README: all listed values are machine-learned estimates of what the stated method would give and should not be cited as calculations or measurements. Some random noise has been added.

The ML-predicted r2SCAN number for the bulk-to-interface segregation energy of one C atom in place of a host Si atom at the buried interface of Ni5Ga3 (relaxed from COD 1523251)-covered Si(111) (remark: an idealized interface) is -0.4 eV.
For the TiB2 (AlB2 type)/Si(111) interface with F at an interstitial site (remark: an idealized interface), ML-predicted r2SCAN gives the best-site segregation energy as -1.40 eV.
The predicted interface segregation energy (lowest-energy interface site minus semiconductor bulk site) for an interstitial N atom at the SiGe(110) face beneath a layer of Sc (hcp) (remark: an idealized interface), using ML-predicted r2SCAN, is -2.29 eV.
The ML-predicted r2SCAN interface segregation energy (referenced to the dopant inside the semiconductor, negative if the best interface site attracts it) for the Os/Si(110) interface with the Mn_i defect (remark: an idealized interface) is -2.1 eV.
For the segregation energy per dopant atom of the Ga_Si substitutional defect at the interface of K on Si(001) (remark: an idealized interface), ML-predicted r2SCAN yields -0.79 eV.
The value we adopt for the ML-predicted r2SCAN solute segregation energy (energy with the dopant at its preferred interface site less that with it in the semiconductor) of one Sc atom in an interstitial position at the buried interface of amorphous SiO2-covered Si(001) (remark: an idealized interface; a learned potential made the glass) is about -2.4 eV.
